Machine-learning estimates, not calculations

Task: estimate the estimated HSE06 result for interstitial Cr next to interstitial Fe in diamond cubic Si (Fd-3m) (remark: shallow levels aren't counted).
Answer: trap depth Ec − Et (+/0) 0.11 eV

Q: What does ML-HSE06 give for Al-site Sn next to Al-site Ba in corundum (Al2O3) (remark: shallow levels aren't counted)?
A: The trap depth Ec − Et (0/2−) is 1.95 eV.

Task: estimate the estimated HSE06 result for the Ga vacancy next to O-site P in β-Ga2O3 (No. 12) (remark: shallow levels aren't counted).
Answer: trap depth Ec − Et (4+/2+) 1.7 eV

Task: estimate the surrogate HSE06 result for a Cl interstitial next to a Be interstitial in cubic Y2O3 (No. 206) (remark: shallow levels aren't counted).
Answer: trap depth Ec − Et (2+/+) 3.76 eV

Task: estimate the surrogate HSE06 result for a H interstitial next to a Cl interstitial in zincblende BN (remark: shallow levels aren't counted).
Answer: trap depth Ec − Et (2+/+) 3.27 eV

Task: estimate the estimated HSE06 result for a P antisite on the In site next to P-site Ga in zincblende InP (remark: shallow levels aren't counted).
Answer: trap depth Ec − Et (2+/+) 1.05 eV

Q: What does surrogate HSE06 give for N-site S next to Si-site Be in sinoite (Si2N2O) (remark: shallow levels aren't counted)?
A: The trap depth Ec − Et (−/3−) is 0.08 eV.

Task: estimate the ML-estimated HSE06 result for interstitial N next to Si-site Ag in beta-Si3N4 (remark: shallow levels aren't counted).
Answer: trap depth Ec − Et (0/−) 4.09 eV

Task: estimate the estimated HSE06 result for a C interstitial next to O-site S in baddeleyite-type HfO2 (remark: shallow levels aren't counted).
Answer: trap depth Ec − Et (3−/4−) 0.04 eV

Q: What does surrogate HSE06 give for Zr-site Mg next to Zr-site Ba in monoclinic ZrO2 (No. 14) (remark: shallow levels aren't counted)?
A: The trap depth Ec − Et (0/2−) is 3.81 eV.

Q: What does ML-predicted HSE06 give for Si-site Re next to C-site O in zincblende SiC (remark: shallow levels aren't counted)?
A: The trap depth Ec − Et (2+/+) is 1.1 eV.

Task: estimate the ML-predicted HSE06 result for Si-site Mg next to Si-site Be in alpha-quartz SiO2 (No. 154) (remark: shallow levels aren't counted).
Answer: trap depth Ec − Et (−/2−) 4.03 eV

Q: What does ML-estimated HSE06 give for the Si vacancy next to Si-site Ga in zircon-type HfSiO4 (remark: shallow levels aren't counted)?
A: The trap depth Ec − Et (2−/5−) is 3.83 eV.

Task: estimate the estimated HSE06 result for a C interstitial next to Ga-site Cu in hexagonal GaN (remark: shallow levels aren't counted).
Answer: trap depth Ec − Et (0/−) 0.85 eV